Estimates, from a fitted model

For each compound: ML-estimated enthalpy of formation [eV/at.]; ML-estimated thermal conductivity k [W/m·K]; ML-estimated volume per atom [Å³/atom]; ML-estimated Debye temperature [K]; ML-estimated bulk modulus [GPa]
Bi₄Nb₂O₁₁ | -1.95 1.4 14.18 306 72
Ti3B | -0.41 16 14.30 527 135
La₇BAs₂O₁₇ | -3.27 1.9 15.02 383 116
Nb₃Ge₂ | -0.51 14 16.61 432 185
Ag2Ti | -0.03 40 16.91 277 114
Ag3SeBr | -0.25 0.31 22.9 143 44.3
Tl(AgTe)₂ | -0.16 4.9 27.3 115 32.6
RbHgCl₃ | -1.41 0.8 30.0 162 26.1
Ti2Br2O | -1.93 2.5 20.1 227 32.8
Ge₂Rh (Pc) | -0.42 14 15.85 348 148
Al₅Pd₂ | -0.58 46 15.80 445 125
Sb8Ba9Se21 | -1.24 0.68 30.9 186 32.7
Lu₃AlO₆ | -3.79 5.0 12.54 433 171
Nb0.04Ta0.96C0.996 (Fm-3m) | -0.74 52 10.98 598 345
CsClO2 | -0.85 1.2 22.3 156 16.9
BiO0.72Se0.28I | -0.81 0.75 26.5 138 34.4
Cs₂Li₂SeO₅ | -1.80 0.9 17.15 251 33.5
rubidium dibromoiodate | -1.12 0.50 37.8 108 9.5
TlSb₂O | -0.54 1.9 25.2 152 33.6
PBr₄ | -0.44 1.0 33.3 114 8.6
TiH₄ | -0.17 15 6.60 594 69
Tb₂Cu₂O₅ | -2.52 3.2 13.20 384 118
SrDySeBr3 | -2.26 1.0 31.3 177 29.6
ErCr2 (Fd-3m) | 0.06 5.8 17.27 281 96